Estimates for ideal, clean interfaces

| formula | theory | remark | work of separation W_sep [J/m^2] |
|---|---|---|---|
| YNi2(110) [Fd-3m]/LaP(100) [Fm-3m] interface | ML-estimated r²SCAN+rVV10 | this method failed a lab check: work of separation | 2.23 |
| WC(10-10) [P-6m2]/Ta2B(101) [I4/mcm] interface | ML-estimated r²SCAN+rVV10 | - | 4.92 |
| LaRh2(110) [Fd-3m]/TiH2(101) [I4/mmm] interface | ML-estimated r²SCAN+rVV10 | - | 2.79 |
| P63/mcm Y5Si3(10-10) on Fm-3m ZrN(100) | ML-estimated r²SCAN+rVV10 | - | 1.79 |